Estimates, from a fitted model

# ML-estimated photoelectric threshold [eV]; ML-estimated volume per atom [Å^3]
Al0.13Zn1.87Sb2 is 4.95 24.8
ZnCaSF is 5.65 16.72
AgCl0.85Br0.15 is 6.90 21.9
AuN2SeS2F5 is 7.46 17.29
TeI2 is 5.75 40.2